A fitted model's guesses for materials that may not exist:

With ML-r2SCAN+rVV10, we obtain for orthorhombic MgSc4CdS2 (magnesium scandium cadmium sulfide) (space group Cmcm) an E_f of -1.1 eV/atom.
With ML-r2SCAN meta-GGA, we obtain for rhombohedral ZnAl2GeF12 (space group R-3) an E_f of -3.3 eV/atom.
Calculations on monoclinic C10H18MnN4O10 (space group C2/m) with ML-r2SCAN+U+rVV10 yield an E_f of -0.7 eV/atom.
With ML-r2SCAN meta-GGA, we obtain for orthorhombic Gd6AcO12 (gadolinium actinium oxide) (space group Imm2) an E_f of -3.4 eV/atom.
Calculations on orthorhombic Cs5TaS4F2 (space group Amm2) with ML-r2SCAN+rVV10 yield an E_f of -2.0 eV/atom.
With ML-HSE06 hybrid DFT, we obtain for RbPoO2(OH) (space group P-1) an E_f of -1.2 eV/atom.
With ML-r2SCAN meta-GGA, we obtain for Mg5IrAu2 (space group Pbam) an E_f of -0.5 eV/atom.
Calculations on tetragonal Ba2LaAuO5 (barium lanthanum gold oxide) (space group I4/mcm) with ML-HSE06 hybrid DFT yield an E_f of -2.3 eV/atom.